Output of a DFT surrogate for possibly hypothetical materials:

- Ca2Mg2Zn2NiO7 (R-3m): ML-DFT-r2SCAN magnetization 0.003 T